These notes report only estimates from a machine-learned model of what the named methods would give, not calculations or measurements. Some random noise has been added.

Q: What is the ML-r2SCAN+rVV10 interfacial work of separation for an interface holding 3.8 hydrogen atoms per square nanometre between Sr(001) and Zr-terminated aluminium diboride-type ZrB$_{2}$(0001) (remark: this method has passed no lab check, and failed one on pairs that react)? A: 1.4 J/m².
Estimated association energy (> 0 is attractive) for neutral defects for Bi on Si's site next to Zn on Si's site in zinc-blende SiGe (F-43m, an ordered alloy) (ML-HSE06): 1.5 eV.
This section concerns the S_Si substitutional defect at the boundary between Si(100) and a film of Eu (bcc) (remark: an idealized interface), whose bulk-to-interface segregation energy in ML-r2SCAN is about -9.1 eV.
For the dopant segregation energy (positive if the dopant prefers the semiconductor interior to every interface site) of niobium at an interstitial site at the plane of contact between Zr$_{5}$Si$_{3}$ (Mn5Si3 type) and Ge(110) (remark: an idealized interface), ML-r2SCAN yields -3.7 eV.
For substitutional magnesium on the Si site at an interface site in the V$_{3}$Ge/Si(110) stack (remark: an idealized interface), the ML-r2SCAN interface segregation energy (lowest-energy interface site minus semiconductor bulk site) is about -2.5 eV.
If you need the E_bind for neutral defects (energy released on pairing) for As_Zn–Zn_i in zinc-blende ZnS (F-43m, cubic), ML-HSE06 gives 2.11 eV.
The binding energy for neutral defects (isolated defects minus complex) for the lithium–lithium complex (Li(B)–Liᵢ) in c-BN, according to ML-HSE06, is 5.1 eV.
As for the complex formed by Nb at a substitutional site and H at a substitutional site (Nb(Ge)–H(Ge)) in diamond-cubic germanium (No. 227), the E_bind (neutral pair from neutral constituents, energy released on pairing) with ML-HSE06 comes out at about 2.2 eV.
The ML-HSE06 value of the binding energy (positive if they attract) (between neutral defects) for F on Ge's site next to interstitial N in zinc-blende SiGe (F-43m, an ordered alloy) is about 3.6 eV.
With the ML-HSE06 functional, the binding energy for neutral defects (isolated defects minus complex) for a pair made of substitutional Re on the Ti site and substitutional S on the O site (Re_Ti–S_O) in anatase (titanium dioxide) works out to about 1.4 eV.
The segregation energy (final minus initial energy as the dopant leaves the semiconductor interior for the best interface site) for the beryllium-on-Si substitution at the junction of Ni$_{3}$Ge (Cu3Au type) and Si(110) (remark: an idealized interface), according to ML-r2SCAN, is -1.9 eV.
What does ML-r2SCAN give for the work of adhesion (energy per area to part the interface into relaxed surfaces, leaving the impurity where the energy is lower) of MnP-type NiGe(011) coated with Sb(0001), with fluorine impurities at 3.5e14 cm⁻² at the boundary (remark: not checked against measurements)? 0.5 J/m².
For the pair binding energy (energy of the isolated neutral defects minus that of the neutral pair) for the V_W defect with substitutional sulfur on the Se site as its nearest neighbour in 1L-WSe$_{2}$, the ML-HSE06 value is about 0.74 eV.
Evaluating the best-site segregation energy for an extra gold atom between lattice sites at the junction of Cr$_{3}$Si and Si(110) (remark: an idealized interface) with ML-r2SCAN gives -2.01 eV.
The relaxed work of separation (impurity left on the energetically preferred surface) obtained with ML-r2SCAN for the Cr(110)/X2 oxyorthosilicate-type Y$_{2}$SiO$_{5}$(001) stack with nitrogen at 0.54 monolayer coverage between the layers (remark: not checked against measurements) is about 0.8 J/m².
